1. Ba$_{8}$P$_{5}$I (I$\bar{4}$): ML-HSE06 estimated least direct gap 1.81 eV
2. InGa3Se5 (P1): ML-HSE06 estimated least direct gap 2.55 eV